Rough figures, taken from calculations and perturbed at random

B on Si's site next to O on N's site in beta-Si3N4 in P63/m was studied in approximate DFT-HSE06, where its (0/2-) CTL above the VBM equals 5.05 eV.
Within approximate DFT-HSE06, the P-P pair (P_Si–P_Si) in zircon-type ZrSiO4 (remark: some electrons of P_Si–P_Si(-4) may be the host's own; P_Si–P_Si(-4) may not be converged) is found to have a (2-/4-) CTL above the VBM of 6.74 eV.
The C-vacancy pair (C_P–V_In) in zincblende InP in F-43m, no. 216 was studied in approximate DFT-HSE06 (remark: C_P–v_In(+1) can rearrange into a lower defect; C_P–v_In(0) can rearrange into a lower defect; C_P–v_In can rearrange into a lower defect), where its (+/0) CTL above the VBM equals 0.26 eV.
Within approximate DFT-HSE06, the Ti-vacancy pair (Ti_Si–V_Si) in 4H-SiC in P63mc, no. 186 (remark: Ti_Si–v_Si(-1) can rearrange into a lower defect; Ti_Si–v_Si can rearrange into a lower defect) is found to have a (-/2-) CTL above the VBM of 2.32 eV.
Within approximate DFT-HSE06, the Cl-H pair (Cl_O–H_i) in beta-Ga2O3 in C2/m, no. 12 is found to have a (2+/0) CTL above the VBM of 3.87 eV.
The Ga-vacancy pair (Ga_Al–V_N) in wurtzite AlN in P63mc, no. 186 was studied in approximate DFT-HSE06, where its (-/2-) CTL above the VBM equals 5.58 eV.
Within approximate DFT-HSE06, the N-vacancy pair (N_O–V_Zn) in indium gallium zinc oxide (InGaZnO4) in P2/m, no. 10 (an ordered alloy) (remark: the host may rearrange around N_O–v_Zn(+5); N_O–v_Zn(+5) may not be converged; N_O–v_Zn(+3) can rearrange into a lower defect; the host may rearrange around N_O–v_Zn(+3); N_O–v_Zn can rearrange into a lower defect) is found to have a (5+/3+) CTL above the VBM of 0.35 eV.
Within approximate DFT-HSE06, the Mg-Mg pair (Mg_Zr–Mg_Zr) in monoclinic ZrO2 in P21/c, no. 14 is found to have a (2-/4-) CTL above the VBM of 2.3 eV.